Estimates, from a fitted model

For each compound: ML-estimated volume per atom [Å³/atom]; ML-estimated formation energy [eV/atom]; ML-estimated hardness [HV]
K$_{2}$Ca$_{4}$CrSi$_{4}$O$_{16}$: 14.08 -3.0 579
Cl$_{3}$NbS: 24.6 -1.3 149
PClOF$_{8}$: 14.10 -1.8 115
TlPPb$_{2}$S$_{5}$: 25.3 -0.48 102
Na2MnCoC6Br6O2: 24.9 -0.60 189
ErGeSn: 22.9 -0.65 252
Ni$_{0.8}$Pt$_{1.2}$ScSn: 16.45 -0.9 472
Cs$_{4}$Rb$_{2}$MgPt$_{2}$Cl$_{12}$: 31.1 -1.8 110
CsTe$_{2}$P$_{3}$O$_{12}$: 14.93 -2.0 476
ZrGa$_{2}$Fe: 15.74 -0.50 738
Sn$_{7}$Os$_{3}$: 20.7 -0.06 465
Si0.6Mg0.4: 19.29 -0.05 479
I$_{3}$MoN (No. 2): 32.6 -0.20 134
MnGaAlSe$_{4}$: 24.8 -0.9 278
HoIn$_{2}$Ni: 20.3 -0.53 361
CeNaS$_{2}$ (No. 141): 24.7 -2.1 225
SrScNi$_{4}$O$_{7}$: 10.88 -2.0 918
Rb$_{2}$VBr$_{4}$: 33.6 -1.7 66
BaCaPF: 25.1 -2.4 358
Cs$_{4}$HgTe$_{3}$O: 41.5 -1.1 99
Cd$_{3}$TeO$_{5.64}$S$_{0.36}$: 14.65 -1.4 334
Ca3P6N8O6: 11.32 -1.8 1006
I10Ni15O34Te12: 17.26 -1.0 407
K$_{3}$Au$_{7}$: 24.6 -0.28 130
ErH2S2Cl: 18.05 -1.3 181
YNiAsS: 17.58 -1.3 427
KEu4AuC4O4: 17.34 -1.7 492
RhN$_{2}$Br$_{4}$O$_{2}$: 23.1 -0.18 121
RbFeH8N2O8: 9.93 -0.8 103
Al$_{2}$PdBr$_{8}$: 32.1 -1.1 97
H8SO8 (C2/c): 9.35 -1.1 81
Cu$_{3}$P$_{2}$AsSe$_{11}$: 24.9 -0.15 163